Machine-learning estimates, not calculations

ML-HSE06 run on In0.5Ga0.5As, with In and Ga in alternate (001) planes (the real alloy is mostly random), Na at a site normally held by Ga adjacent to Hf occupying one In site finished: binding energy (Fermi level at the valence band's top) = 0.33 eV
ML-HSE06 run on wurtzite GaN, Sn_Ga substitutional defect adjacent to Ta at a site normally held by Ga finished: neutral binding energy = 0.15 eV
ML-estimated HSE06 run on alpha-SnO (P4/nmm), C on O's site next to Re on Sn's site finished: binding energy (positive if they attract) (C_O(0) + Re_Sn(+2) → C_O–Re_Sn(+2)) = 0.68 eV
ML-HSE06 run on silicon, vacancy on the Si site next to interstitial Fe finished: energy lowering upon pairing, v_Si(-1) + Fe_i(+1) → v_Si–Fe_i(0) = 2.1 eV